Machine-learning estimates, not calculations

Q: What does ML-HSE06 give for substitutional phosphorus on the silicon site adjacent to substitutional platinum on the germanium site (P_Si–Pt_Ge) in zinc-blende Si0.5Ge0.5 (compositionally ordered alloy)?
A: The binding energy (positive if they attract) (P_Si(+1) + Pt_Ge(0) → P_Si–Pt_Ge(+1)) is 0.44 eV.

Task: estimate the estimated HSE06 result for a substitutional tellurium dopant adjacent to vanadium at an interstitial site in silicon.
Answer: binding energy (positive if they attract) (between neutral defects) 0.98 eV

Task: estimate the ML-predicted HSE06 result for a boron antisite on the nitrogen site adjacent to substitutional sodium on the boron site (B_N–Na_B) in h-boron nitride [P63/mmc].
Answer: binding energy (positive if they attract) (B_N(+1) + Na_B(0) → B_N–Na_B(+1)) 4.88 eV

Q: What does ML-predicted HSE06 give for substitutional carbon on the oxygen site adjacent to substitutional yttrium on the aluminum site (C_O–Y_Al) in θ-alumina [C2/m] (remark: shallow levels aren't counted)?
A: The transition level above valence band (+5/+4) is 0.25 eV.